Within ML-r2SCAN+rVV10, Zn3AlAs3 in I-4m2 is found to have a predicted band gap of 0.47 eV.
Sr3La8In27Po2 in Amm2 was studied in ML-DFT-PBEsol, where its predicted band gap equals 0.00 eV.
B5 Cu1 O10 Sc1 in Ibam, #72 was studied in ML-DFT-r2SCAN, where its predicted band gap equals 1.68 eV.
Within ML-r2SCAN+rVV10, Ba1 Cl6 Cs2 Pb1 in P21/c, #14 is found to have a predicted band gap of 4.67 eV.
Cl1 Cr1 O4 Tm1 in C2/m, #12 was studied in ML-DFT-r2SCAN (remark: 4f levels left out), where its predicted band gap equals 1.67 eV.
Within ML-r2SCAN+rVV10, Cr11NiH31C10N4O9 in Pm, #6 is found to have a predicted band gap of 0.32 eV.
Au5 Ca4 Si3 in Cm, #8 was studied in ML-DFT-r2SCAN, where its predicted band gap equals 0.00 eV.
Within ML-r2SCAN+rVV10, Ge1 S6 Sn2 in Pnma, #62 is found to have a predicted band gap of 1.48 eV.
Within ML-DFT-r2SCAN, Ga4 Mg1 Nb1 O1 in Pmmn, #59 is found to have a predicted band gap of 0.00 eV.
Bi8 Ga7 In1 Sc16 Te40 in C2/c, #15 was studied in ML-r2SCAN+rVV10, where its predicted band gap equals 0.34 eV.
Within ML-DFT-r2SCAN, Ge2 Ir1 Sm1 in Immm, #71 (remark: 4f levels left out) is found to have a predicted band gap of 0.00 eV.
Within ML-DFT-r2SCAN, As5 Co1 Fe4 Tl4 in P4/n, #85 is found to have a predicted band gap of 0.00 eV.